Estimates for ideal, clean interfaces

Task: estimate the ML-estimated r2SCAN+rVV10 result for P4/mmm BaNb4O6(001) on P63/mmc Co(0001).
Answer: interfacial work of separation 1.75 J m⁻²

Task: estimate the ML-estimated r2SCAN+rVV10 result for the hexagonal Zr5Si3(10-10)/cubic LiBr(110) interface (remark: this method failed a lab check: work of separation).
Answer: interfacial work of separation 0.87 J m⁻²

Q: What does ML-estimated r2SCAN+rVV10 give for Pm-3m YPt3(100) on I4/mmm Pt2Si(112)?
A: The interfacial work of separation is 3.41 J m⁻².

Q: What does ML-estimated r2SCAN+rVV10 give for the γ-Ni(100)/cubic HfN(100) interface?
A: The interfacial work of separation is 3.41 J m⁻².

Q: What does ML-estimated r2SCAN+rVV10 give for P63/mcm Sc5Si3(10-10) on P-3m1 Ta2C(01-11)?
A: The interfacial work of separation is 3.14 J m⁻².

Q: What does ML-estimated r2SCAN+rVV10 give for the hexagonal PtSn(10-10)/hexagonal LiO(0001) interface (remark: this method failed a lab check: work of separation)?
A: The interfacial work of separation is 1.67 J m⁻².

Q: What does ML-estimated r2SCAN+rVV10 give for the rhombohedral Sr2NI(0001)/orthorhombic Ba2ZnAs2(010) interface?
A: The interfacial work of separation is 0.31 J m⁻².

Task: estimate the ML-estimated r2SCAN+rVV10 result for the CsCl-type HoRh(110)/cubic LaNi2(110) interface.
Answer: interfacial work of separation 2.7 J m⁻²

Q: What does ML-estimated r2SCAN+rVV10 give for the W(110)/RuB2(110) (ruthenium diboride type) interface (remark: this method has passed no lab check, and failed one on pairs that react)?
A: The interfacial work of separation is 5.23 J m⁻².

Q: What does ML-estimated r2SCAN+rVV10 give for the H-phase Ti2AlN(0001)/A15 Nb3Au(110) interface?
A: The interfacial work of separation is 4.51 J m⁻².

Task: estimate the ML-estimated r2SCAN+rVV10 result for the cubic SrPd2(111)/cubic Ir(111) interface.
Answer: interfacial work of separation 3.01 J m⁻²

Q: What does ML-estimated r2SCAN+rVV10 give for the cubic YZn(111)/hexagonal TaB2(10-11) interface?
A: The interfacial work of separation is 2.9 J m⁻².